Approximate values: calculated results with some random noise added.

Approximate HSE06 hybrid DFT puts the energy of segregation to the interface from within In0.25Ga0.75N for As incorporated on the N sublattice at the In0.25Ga0.75N-on-GaN(0001) interface (2.85×10¹⁴/cm²) at -0.23 eV.
Applied to a complex of Ti replacing Si and S replacing C in 4H-SiC (P63mc), approximate r2SCAN meta-GGA gives the lowest energy found relative to the nearest-neighbour configuration for defects 3.15 Å apart in charge state +2 as about 0.50 eV.
The approximate HSE06 hybrid DFT number for the charge-state transition level (2+/+) under the CBM of a complex of Si replacing Hf and Al replacing Hf in ferroelectric orthorhombic HfO2 (remark: the host may rearrange around Al_Hf–Si_Hf(+1); the host may rearrange around Al_Hf–Si_Hf(+2)) is about 5.41 eV.
If you need the energy difference ΔE for Si-site substitution in the first Si atomic layer, measured from the main interface site for Sb in place of Ge or Si at the interface of Si0.5Ge0.5 on Si(111) (1.95×10¹⁴ per cm²) (remark: the alloy is an ordered stand-in), approximate r2SCAN meta-GGA gives about -0.02 eV.
The value we adopt for the approximate r2SCAN+rVV10 with HSE06 band edges conduction band offset (ZnCN2 relative to AlInP2) of the tetragonal ZnCN2(110)/tetragonal AlInP2(100) [zincblende (110)] interface is 1.2 eV.
If approximate HSE06 hybrid DFT is used for In in place of Ge or Si at the interface of Ge on Si(111) (1.95×10¹⁴ per cm²), the resulting transfer energy from bulk Si to bulk Ge is about -0.5 eV.
Using approximate HSE06 with spin–orbit coupling, we find that the valence band offset (Zn0.9375Cd0.0625Se0.625Te0.375 relative to Hg0.625Zn0.375S0.75Te0.25) for a Zn0.9375Cd0.0625Se0.625Te0.375/Hg0.625Zn0.375S0.75Te0.25 heterostructure grown on InP(001) is -0.1 eV.
We report the approximate r2SCAN+rVV10 with HSE06 band edges conduction band offset (MoTe2 relative to In2Se3-tet) for 1L-MoTe2/1L-In2Se3-tet as about 0.46 eV.
